Learned estimates of DFT results for possibly hypothetical materials:

* Ni3PdHf2 (Pmc21): ML-r²SCAN reflectance (450 nm) 50.5 %
* Y2Sr3Cu2 (C2/m): ML-r²SCAN reflectance (450 nm) 48.7 %
* hexagonal Al6RhSi2 (P-62m): ML-r²SCAN reflectance (450 nm) 67.8 %
* cubic Zn2MgTi (F-43m): ML-r²SCAN reflectance (450 nm) 46.3 %
* Ti16Ir9C9O6 (Cm): ML-r²SCAN reflectance (450 nm) 48.5 %
* tetragonal Ru3TcV3La2C5 (P4/nmm): ML-r²SCAN reflectance (450 nm) 51.5 %
* Sr2AlSiNi15Pt (P4/mmm): ML-r²SCAN reflectance (450 nm) 57.4 %
* hexagonal Al3Ga2Sr3 (P63/mmc): ML-r²SCAN reflectance (450 nm) 54.8 %
* tetragonal Pt4Ru2CdZnCe2 (P4/mbm): ML-r²SCAN reflectance (450 nm) 54.4 %
* tetragonal Ru2CaGe2 (I4/mmm): ML-r²SCAN reflectance (450 nm) 40.5 %
* triclinic Bi4In12CdSr (P1): ML-r2SCAN+rVV10 reflectance (450 nm) 75.5 %
* CaSb (Fm-3m): ML-r2SCAN+rVV10 reflectance (450 nm) 23.5 %
* Pd2CuAg (Fm-3m): ML-r²SCAN reflectance (450 nm) 54.1 %
* trigonal PtRu2Sc3 (P-3m1): ML-r²SCAN reflectance (450 nm) 37.6 %
* tetragonal Pd9TiY2 (P4/mmm): ML-r²SCAN reflectance (450 nm) 56.5 %
* tetragonal AgBeHo5Te3S4 (P4/mmm): ML-r2SCAN+rVV10 reflectance (450 nm) 25.6 %
* hexagonal Pt3LaO8 (P63mc): ML-r²SCAN reflectance (450 nm) 21.9 %
* monoclinic BaSc4AuSe2 (P2/m): ML-r²SCAN reflectance (450 nm) 31.4 %
* Ca3GaPd (Pnnm): ML-r2SCAN+rVV10 reflectance (450 nm) 51.7 %
* monoclinic Bi2MgPd6 (C2/m): ML-r²SCAN reflectance (450 nm) 51.5 %
* tetragonal Ir2ZnN6 (P42/mnm): ML-r²SCAN reflectance (450 nm) 42.4 %
* orthorhombic MoCuCo3Zr3 (Cmcm): ML-r²SCAN reflectance (450 nm) 57.6 %
* rhombohedral Pt4Sn2In2LaBa (R-3m): ML-r²SCAN reflectance (450 nm) 40.1 %
* tetragonal Ca2P2Te (I4/mmm): ML-r2SCAN+rVV10 reflectance (450 nm) 23.3 %